Machine-learning estimates, not calculations

At the estimated r²SCAN+rVV10 level, kesterite Cu2ZnGeTe4(001)/monoclinic BiVO4(010) shows an interface separation energy of 0.45 J/m^2. According to estimated r²SCAN+rVV10, Pm-3m NiAl(110) on Fm-3m Ac(110) has an interface separation energy of 2.09 J/m^2. According to estimated r²SCAN+rVV10, cubic Nb3Ge(100)/cubic LiCl(100) (remark: this method failed a lab check: work of separation) has an interface separation energy of 0.59 J/m^2. At the estimated r²SCAN+rVV10 level, monoclinic ScNbO4(110)/cubic BeSe(110) shows an interface separation energy of 1.27 J/m^2.